trigonal TlSc₂PS₂ (0001) surface [P-3m1, trigonal] by ML-r2SCAN+rVV10 => valence band maximum below the vacuum level 3.8 eV
tetragonal K₂La₂Hf₃O₁₀ (001) surface [I4/mmm, tetragonal] by ML-r²SCAN => valence band maximum below the vacuum level 4.5 eV
rhombohedral lanthanum nickel manganite (10-14) surface [R-3, rhombohedral] by ML-r2SCAN+U => valence band maximum below the vacuum level 6.0 eV
tetragonal Dy₂CO (110) surface [I-42d, tetragonal] by ML-r²SCAN (remark: 4f levels left out) => valence band maximum below the vacuum level 2.9 eV
triclinic TePtBr₂Cl₂ (110) surface [P-1, triclinic] by ML-r2SCAN+D4 => valence band maximum below the vacuum level 6.9 eV
orthorhombic TiSnO₄ (010) surface [Cmm2, orthorhombic] by ML-r²SCAN => valence band maximum below the vacuum level 7.7 eV
VMo2W3S6O6 [C2/m], (20-1) surface by ML-r2SCAN+rVV10 => valence band maximum below the vacuum level 5.6 eV
Ag3AuS2 [R32], (21-31) surface by ML-r2SCAN+rVV10 => valence band maximum below the vacuum level 5.7 eV
HgScAlGeO6 [C2], (110) surface by ML-r²SCAN => valence band maximum below the vacuum level 6.9 eV
monoclinic Li₅ErO₄ (100) surface [P2/c, monoclinic] by ML-r²SCAN (remark: 4f levels left out) => valence band maximum below the vacuum level 4.2 eV
monoclinic Sr₂MgBN₃ (001) surface [P2₁/c, monoclinic] by ML-r²SCAN => valence band maximum below the vacuum level 2.7 eV
NaNbO3 [Cmc21], (310) surface by ML-r²SCAN => valence band maximum below the vacuum level 6.5 eV